# ML estimates for possibly hypothetical materials

ML-HSE06 + spin-orbit coupling gives the gallium antimonide/In0.0625Al0.9375As0.875Sb0.125 heterojunction, pseudomorphic on InP(001) (remark: this method failed a lab check) an electron barrier from the first layer into the second of -0.21 eV.

ML-HSE06 + spin-orbit coupling gives In0.6875Ga0.3125As/GaAs0.5625Sb0.4375 on GaAs(110) (remark: this method failed a lab check) an electron barrier from the first layer into the second of 0.53 eV.

ML-HSE06 + spin-orbit coupling gives the In0.6875Al0.3125P/In0.1875Al0.8125As0.1875P0.8125 heterojunction, pseudomorphic on AlAs(001) (remark: this method failed a lab check) an electron barrier from the first layer into the second of -0.32 eV.

ML-HSE06 + spin-orbit coupling predicts that the CdSe0.125Te0.875/Hg0.375Zn0.125Cd0.5Te heterojunction, pseudomorphic on CdTe(001) (remark: this method failed a lab check) has an electron barrier from the first layer into the second of -0.30 eV.

ML-HSE06 + spin-orbit coupling gives the In0.9375Ga0.0625P/Hg0.5Zn0.5S0.3125Se0.6875 heterojunction, pseudomorphic on InP(110) (remark: this method failed a lab check) an electron barrier from the first layer into the second of -0.57 eV.

ML-HSE06 + spin-orbit coupling predicts that the GaAs0.25Sb0.75/ZnSe0.375Te0.625 heterojunction, pseudomorphic on InP(001) (remark: this method failed a lab check) has an electron barrier from the first layer into the second of 0.31 eV.

ML-HSE06 + spin-orbit coupling predicts that Mg0.125Zn0.875O/Al0.1875Ga0.8125N on ZnO(0001) (remark: this method failed a lab check) has an electron barrier from the first layer into the second of 0.34 eV.

ML-HSE06 + spin-orbit coupling predicts that In0.6875Al0.3125As/In0.125Al0.875As on InP(110) (remark: this method failed a lab check) has an electron barrier from the first layer into the second of 0.49 eV.

ML-HSE06 + spin-orbit coupling gives the Si0.71875Ge0.28125/In0.4375Al0.4375Ga0.125P heterojunction, pseudomorphic on Si0.0625Ge0.9375(110) (remark: this method failed a lab check) an electron barrier from the first layer into the second of 0.38 eV.

ML-HSE06 + spin-orbit coupling predicts that the In0.625Al0.375P/Zn0.0625Mg0.9375S0.6875Te0.3125 heterojunction, pseudomorphic on GaAs(001) (remark: this method failed a lab check) has an electron barrier from the first layer into the second of 0.14 eV.

ML-HSE06 + spin-orbit coupling predicts that GaAs0.4375P0.5625/In0.125Al0.625Ga0.25As on In0.125Ga0.875As(001) (remark: this method failed a lab check) has an electron barrier from the first layer into the second of 0.14 eV.

ML-HSE06 + spin-orbit coupling predicts that GaAs/In0.9375Ga0.0625P on In0.25Al0.75As(001) (remark: this method failed a lab check) has an electron barrier from the first layer into the second of -0.03 eV.